Compound & Symmetry & Method & Plasma energy ħω_p [eV] \\
\hline
Mg3Cr3V8 & R-3m, No. 166 & ML-r2SCAN+U & 1.9 \\
Ta6RhIr & Pm-3, No. 200 & ML-DFT (r2SCAN) & 3.7 \\
La21Mn6Zn4Ag2 & P4mm, No. 99 & ML-DFT (r2SCAN) & 1.8 \\
Ti3ZnAl2 & Cmmm, No. 65 & ML-DFT (r2SCAN) & 3.7 \\
Ca10La5Mg3In2 & P4mm & ML-DFT (r2SCAN) & 1.7 \\
Ti3Co2Al & P4/mmm, No. 123 & ML-DFT (r2SCAN) & 2.9 \\
MnPtAuZn & P4mm, No. 99 & ML-DFT (r2SCAN) & 5.4 \\
Y3Gd2Sn3 & Immm & ML-DFT (r2SCAN) & 2.4 \\
Ca5Ga3 & P-62m, No. 189 & ML-DFT (r2SCAN) & 2.5 \\
Sc3CuNi15 & Immm, No. 71 & ML-DFT (r2SCAN) & 3.4 \\
Sr3RhSn7 & Amm2, No. 38 & ML-DFT (r2SCAN) & 3.5 \\
HoCu5Si3 & Pnma, No. 62 & ML-DFT (r2SCAN) & 3.7 \\
W2Rh4Sc3 & C2/m & ML-DFT (r2SCAN) & 3.2 \\
La2AgZn4Al3 & P-43m & ML-DFT (r2SCAN) & 4.1 \\
InSe2S & Cmcm & ML-r2SCAN+rVV10 & 6.1 \\
Nb12NiGa3 & Pmmm, No. 47 & ML-DFT (r2SCAN) & 2.8 \\